# Approximate values from a learned model for possibly hypothetical materials (not first-principles results)

## Cs2PbBr3I [Immm]
ML-r2SCAN+rVV10 shifted to the HSE06 gap results
optical anisotropy Δn in the long-wavelength limit: 0.141

## rubidium cadmium chloride [Pnma]
ML-r2SCAN+rVV10 shifted to the HSE06 gap results
optical anisotropy Δn in the long-wavelength limit: 0.0123

## Ba8Ca4Te3S9 [C2/m]
ML-r2SCAN shifted to the HSE06 gap + spin-orbit coupling results
optical anisotropy Δn in the long-wavelength limit: 0.027

## RTP (rubidium titanyl phosphate)
ML-r2SCAN shifted to the HSE06 gap results
optical anisotropy Δn in the long-wavelength limit: 0.075

## RbTlH2O8 [P-6]
ML-r2SCAN+rVV10 shifted to the HSE06 gap results
optical anisotropy Δn in the long-wavelength limit: 0.111

## MgSb2Se2S2 [P-1]
ML-r2SCAN+rVV10 shifted to the HSE06 gap results
optical anisotropy Δn in the long-wavelength limit: 0.37

## In3Cr2Nb(PO4)6 [P1]
ML-r2SCAN+U shifted to the HSE06 gap results
optical anisotropy Δn in the long-wavelength limit: 0.044

## Ca4HfAs4 [C2/m]
ML-r2SCAN+rVV10 shifted to the HSE06 gap results
optical anisotropy Δn in the long-wavelength limit: 0.266

## BaLaFeNbO6 [I-4]
ML-r2SCAN+U shifted to the HSE06 gap results
optical anisotropy Δn in the long-wavelength limit: 0.033

## C10H13O11Pr [P-1]
ML-r2SCAN+rVV10 shifted to the HSE06 gap results
optical anisotropy Δn in the long-wavelength limit: 0.258

## Ca6Dy4As6S3 [C2/m]
ML-r2SCAN shifted to the HSE06 gap results
optical anisotropy Δn in the long-wavelength limit: 0.209

## NbSeSCl2 [P-1]
ML-r2SCAN+rVV10 shifted to the HSE06 gap results
optical anisotropy Δn in the long-wavelength limit: 0.201

## Cd2PoI6 [C2/m]
ML-r2SCAN+U+rVV10 shifted to the HSE06 gap results
optical anisotropy Δn in the long-wavelength limit: 0.130

## Sr11Si9As16 [P1]
ML-r2SCAN shifted to the HSE06 gap results
optical anisotropy Δn in the long-wavelength limit: 0.135

## C16H14F2O3Pd [Pnn2]
ML-r2SCAN+rVV10 shifted to the HSE06 gap results
optical anisotropy Δn in the long-wavelength limit: 0.185

## Cs4Rb4Si3As3 [P1]
ML-r2SCAN+rVV10 shifted to the HSE06 gap results
optical anisotropy Δn in the long-wavelength limit: 0.237

## GaAl2BN4 [P4_2/mmc]
ML-r2SCAN shifted to the HSE06 gap results
optical anisotropy Δn in the long-wavelength limit: 0.036

## Mn4HTe2Br3 [P2_1]
ML-r2SCAN+rVV10 shifted to the HSE06 gap results
optical anisotropy Δn in the long-wavelength limit: 0.127

## BGGSe [C2/c]
ML-r2SCAN+rVV10 shifted to the HSE06 gap results
optical anisotropy Δn in the long-wavelength limit: 0.111

## Ge15H13Br2SrOS [P-1]
ML-r2SCAN+rVV10 shifted to the HSE06 gap results
optical anisotropy Δn in the long-wavelength limit: 0.218

## MgCl2·6H2O [C2/m]
ML-r2SCAN+rVV10 shifted to the HSE06 gap results
optical anisotropy Δn in the long-wavelength limit: 0.055

## FeTlCl6 [P-31c]
ML-r2SCAN+U shifted to the HSE06 gap results
optical anisotropy Δn in the long-wavelength limit: 0.042

## Li4Mg3Al4CuF24 [P-1]
ML-r2SCAN shifted to the HSE06 gap results
optical anisotropy Δn in the long-wavelength limit: 0.0147

## PbYInBr6 [P-31c]
ML-r2SCAN+rVV10 shifted to the HSE06 gap results
optical anisotropy Δn in the long-wavelength limit: 0.044

## Cs2Hf5O11 [C2/m]
ML-r2SCAN shifted to the HSE06 gap results
optical anisotropy Δn in the long-wavelength limit: 0.049

## Rb2NpSi3O9 [P63/m]
ML-r2SCAN shifted to the HSE06 gap results
optical anisotropy Δn in the long-wavelength limit: 0.0227

## BaSmReN4 [P2_1/m]
ML-r2SCAN shifted to the HSE06 gap results
optical anisotropy Δn in the long-wavelength limit: 0.105

## LiTlMnI4 [P-1]
ML-r2SCAN+U+rVV10 shifted to the HSE06 gap results
optical anisotropy Δn in the long-wavelength limit: 0.059

## KLiBi2Mo4O16 [C2/c]
ML-r2SCAN shifted to the HSE06 gap results
optical anisotropy Δn in the long-wavelength limit: 0.063

## I9H16B9PtP2 [P-1]
ML-r2SCAN+rVV10 shifted to the HSE06 gap results
optical anisotropy Δn in the long-wavelength limit: 0.129

## HoEr2V2WO9 [P6_3mc]
ML-r2SCAN shifted to the HSE06 gap results
optical anisotropy Δn in the long-wavelength limit: 0.145

## CoCa2RhH8 [P-3m1]
ML-r2SCAN shifted to the HSE06 gap results
optical anisotropy Δn in the long-wavelength limit: 0.40